Be2SiTe4 (space group C2, #5) / ML-HSE06 / index of refraction: 2.83
NiO6ScTaZn (space group R3, #146) / ML-HSE06, on the structure from r2SCAN+U, of the electrons alone, at long wavelengths / index of refraction: 2.09
Cd2SnGeP4 (space group I-4) / ML-r2SCAN / index of refraction: 3.28
BiO40Ta8V7 (space group Cm, #8) / ML-r2SCAN and HSE06 / index of refraction: 2.00
In(NH3)Cl3 (space group P-1) / ML-HSE06 / index of refraction: 1.70
aluminogermanate sodalite Al3ClGe3Li4O12 / ML-HSE06 / index of refraction: 1.561
Cd2Na4Te7Zn3 (space group Pa-3, #205) / ML-r2SCAN / index of refraction: 2.55
LaYWO6 (space group P312) / ML-r2SCAN / index of refraction: 2.07
ClCuO6Se2Yb (space group P-1, #2) / ML-HSE06 / index of refraction: 1.86
BaO (barium oxide) (space group Fm-3m, #225) / ML-HSE06 / index of refraction: 1.94
Ba2FeHNb2O9 (space group P21/m, #11) / ML-HSE06 / index of refraction: 2.04
cubic potassium hexafluoromanganate(IV) / ML-HSE06 / index of refraction: 1.443
BaF2O6Sr2Ti2 (space group Cmcm, #63) / ML-r2SCAN / index of refraction: 2.04
Ag2F8Mn3O2 (space group P-1, #2) / ML-r2SCAN+U and HSE06 / index of refraction: 2.01
Te4Tl2Zn (space group I-4, #82) / ML-HSE06, of the electrons alone, at long wavelengths / index of refraction: 3.31
AsCF3FeSrY2 (space group Cc, #9) / ML-r2SCAN and PBEsol+U / index of refraction: 3.18
AlGa2Nb3O12 (space group P2/c, #13) / ML-HSE06 / index of refraction: 2.16
O8Si3Sr2 (space group C2/m, #12) / ML-HSE06 / index of refraction: 1.69
MgNiRu2Sb4Sn (space group Pc, #7) / ML-HSE06 / index of refraction: 4.51
VOCl (vanadium(III) oxychloride) (space group Pmmn, #59) / ML-HSE06 / index of refraction: 1.95
Y4PtO8 (space group Pnma) / ML-r2SCAN / index of refraction: 2.18
KTbTe2 (space group R-3m, #166) / ML-HSE06 / index of refraction: 2.41
SrGaSi5O2N7 (space group P1) / ML-r2SCAN / index of refraction: 1.96
TbFeO3 (terbium orthoferrite) (space group R-3, #148) / ML-HSE06 / index of refraction: 2.15